Surrogate-model predictions

* barium magnesium tungstate (110)/silicon(100) stack: surrogate r²SCAN+rVV10 work of separation 1.6 J/m2
* osmium diantimonide (010)/aluminum nitride (101̄0) stack: surrogate r²SCAN+rVV10 work of separation 1.3 J/m2
* FeNi(100)/copper zinc germanium sulfide (110) stack: surrogate r²SCAN+rVV10 (remark: this method failed a lab check: work of separation) work of separation 1.9 J/m2
* iridium(111)/Hf₂Ge(211) stack: surrogate r²SCAN+rVV10 work of separation 5 J/m2